Output of a DFT surrogate for known or invented materials (not first-principles results).

[ML-r2SCANh] Bi23InSn2O40 (P1): estimated minimum vertical gap between the valence and conduction bands = 3.5 eV
[ML-HSE06 hybrid DFT] O7H3Br2N (C2/m): estimated minimum vertical gap between the valence and conduction bands = 4.7 eV
[ML-HSE06 hybrid DFT] Mg4Ni2Y3Sb3O18 (P1): estimated minimum vertical gap between the valence and conduction bands = 4.5 eV
[ML-r2SCAN+U] Ca3MnMoPtO7 (Imm2, orthorhombic): estimated minimum vertical gap between the valence and conduction bands = 0.9 eV
[ML-HSE06 hybrid DFT] K2CaGeCl6 (P4/m, tetragonal): estimated minimum vertical gap between the valence and conduction bands = 4.6 eV
[ML-r2SCAN meta-GGA] AcScGaSbO7 (Imma): estimated minimum vertical gap between the valence and conduction bands = 3.5 eV
[ML-HSE06+D3] CaZn2Te2Se (Cc): estimated minimum vertical gap between the valence and conduction bands = 2.6 eV
[ML-HSE06 hybrid DFT] MgCdI4 (R-3, rhombohedral): estimated minimum vertical gap between the valence and conduction bands = 3.6 eV